# Approximate values from a learned model

compound & method & energy per unit interface area [J/m²] \\
\hline
Zr5Si3 on BP(110) & ML-r2SCAN meta-GGA & 1.00 \\
Ti3Pt contact on AlP (110) & ML-r2SCAN meta-GGA & 0.37 \\
ZrN on InAlAs2(001) & ML-r2SCAN meta-GGA & 1.31 \\
ZrCu5 contact on BeTe (110) & ML-r2SCAN meta-GGA & 0.60 \\
CoAl contact on InGaAs2 (110) & ML-r2SCAN meta-GGA & 1.41 \\
Y3Au2 contact on Si (100) & ML-r2SCAN meta-GGA & -0.34 \\
RuAl contact on SiGe (110) & ML-r2SCAN meta-GGA & 0.45 \\
Pd3B contact on Cd2SeTe (001) & ML-r2SCAN meta-GGA & 0.62 \\
PtSi contact on InAlAs2 (001) & ML-r2SCAN meta-GGA & 0.67 \\
Eu contact on InGaP2 (001) & ML-r2SCAN meta-GGA & -3.00 \\
Pt2Te3 on Si(110) & ML-r2SCAN meta-GGA & 0.11 \\
La5Si3 contact on 6H-SiC (0001) & ML-r2SCAN meta-GGA & 1.51 \\
Hf4CuSi4 contact on 3C-SiC (100) & ML-r2SCAN meta-GGA & 2.05 \\
Ni2B contact on Ga2AsSb (001) & ML-r2SCAN meta-GGA & 1.10 \\
Zr2Si on AlN(000-1) & ML-r2SCAN meta-GGA & 1.97 \\
Hf2Pd contact on Ge (111) & ML-r2SCAN meta-GGA & 0.18 \\
PtTe2 contact on AlGaN2 (000-1) & ML-r2SCAN meta-GGA & 1.86 \\
YB2 on ZnO(000-1) & ML-r2SCAN meta-GGA & -4.44 \\
NbCr2 on AlN(000-1) & ML-r2SCAN meta-GGA & 2.73 \\
CuAl on InP(001) & ML-r2SCAN meta-GGA & 0.87 \\
CuGa2 contact on BP (001) & ML-r2SCAN meta-GGA & 0.97 \\
Ti2Ga contact on GaN (10-10) & ML-r2SCAN meta-GGA & -0.08 \\
YIn contact on ZnS (001) & ML-r2SCAN meta-GGA & -1.64 \\
RhSi on 4H-SiC(0001) & ML-r2SCAN meta-GGA & 1.74 \\
Zr3Co contact on CdZnTe2 (001) & ML-r2SCAN meta-GGA & -0.15 \\
NbRh contact on O-terminated diamond (110) & ML-r2SCAN meta-GGA & -2.25 \\
VPd2 on Si(001) & ML-r2SCAN meta-GGA & -0.71 \\
Ni2Ge contact on BP (110) & ML-r2SCAN meta-GGA & 1.59 \\
Y2In on Si(001), with segregated Te & ML-r2SCAN meta-GGA & -0.68 \\
Ta3Sn contact on AlN (000-1) & ML-r2SCAN meta-GGA & 2.12 \\
Au2Bi on InAlP2(001) & ML-r2SCAN meta-GGA & 0.42 \\
PdSn3 contact on BeTe (001) & ML-r2SCAN meta-GGA & 0.55 \\